At the ML-HSEsol level, Zn2TeS [P-6m2] shows a predicted band gap of 0.9 eV. According to ML-HSE06 hybrid DFT, Hf2Zr2TiNb [Pnnn] has a predicted band gap of 0.0 eV. At the ML-HSE06 hybrid DFT level, CuGa2Si2N5 [P2_1] shows a predicted band gap of 2.9 eV. At the ML-HSE06 hybrid DFT level, Zr3Tl8F24 [P4/mnc] shows a predicted band gap of 4.4 eV. According to ML-HSE06 hybrid DFT, Li3SbSeS3 [Cmc2_1] has a predicted band gap of 3.1 eV. At the ML-HSE06 hybrid DFT level, PbLa2O5 [Pnma] shows a predicted band gap of 2.8 eV. At the ML-DD-RSH-CAM with spin-orbit coupling level, Ba(GaF4)F [P2_1] shows a predicted band gap of 11.3 eV. According to ML-DD-r2SCANH with spin-orbit coupling, LaAgOS [P4/nmm] has a predicted band gap of 2.7 eV. According to ML-HSE06 hybrid DFT, Cs2ReH9 [P-62m] has a predicted band gap of 6.1 eV. At the ML-HSE06 hybrid DFT level, Mn2FeTeO6 [P1] shows a predicted band gap of 2.0 eV. According to ML-HSE06 hybrid DFT, HfNb3O6 [R-3] has a predicted band gap of 1.9 eV. At the ML-HSE06 hybrid DFT level, CoAuSe2 [P63/mmc] shows a predicted band gap of 0.7 eV. According to ML-HSE06 hybrid DFT, CdPa2PuO8 [I-4m2] has a predicted band gap of 3.0 eV. At the ML-HSE06 hybrid DFT level, Y12Ga3Cu2Te24Au [F-43m] shows a predicted band gap of 0.6 eV. According to ML-HSE06 hybrid DFT, KGaGe [P6_3mc] has a predicted band gap of 0.5 eV. At the ML-HSE06 hybrid DFT level, RhF2Cl [Fddd] shows a predicted band gap of 3.0 eV. According to ML-DD-RSH-CAM with spin-orbit coupling, MgInGaTe4 [P-1] has a predicted band gap of 1.8 eV. According to ML-HSE06 hybrid DFT, KZnMoF6 [Imma] has a predicted band gap of 3.8 eV. At the ML-GW (G0W0@HSE06) level, Y5SiTe5 [C2/m] shows a predicted band gap of 0.3 eV. At the ML-HSE06 hybrid DFT level, CaSrS2 [R-3m] shows a predicted band gap of 3.4 eV. According to ML-DD-r2SCANH with spin-orbit coupling, CsRhS2 [R-3m] has a predicted band gap of 2.0 eV. At the ML-HSE06 hybrid DFT level, Si3Pt12Ga [P4/mmm] shows a predicted band gap of 0.0 eV. According to ML-HSE06 hybrid DFT, Cs6SI2Br2 [P2] has a predicted band gap of 2.9 eV. According to ML-HSE06 hybrid DFT, Fr2AgBiF6 [Fm-3m] has a predicted band gap of 4.4 eV. According to ML-HSE06 hybrid DFT, ordered Cu4Se1.5S1.5 [R-3m] has a predicted band gap of 0.0 eV. According to ML-HSE06 hybrid DFT, Sr2MnCrO6 [I4/m] has a predicted band gap of 1.8 eV. According to ML-HSE06 hybrid DFT, FrKSe [P4/nmm] has a predicted band gap of 2.6 eV. According to ML-HSE06 hybrid DFT, Nb(SB4)2 [C2/m] has a predicted band gap of 0.0 eV. According to ML-DD-RSH-CAM with spin-orbit coupling, Ce3TlCu2Se2S6 [P1] has a predicted band gap of 1.1 eV. At the ML-GW (G0W0@r2SCAN) level, BaGe2O4 [Pnma] shows a predicted band gap of 5.5 eV. At the ML-HSE06 hybrid DFT level, Cs2CdSnSe4 [P6122] shows a predicted band gap of 2.7 eV. According to ML-HSE06 hybrid DFT, Fe26Co3Tc3O42 [Pna21] has a predicted band gap of 1.5 eV.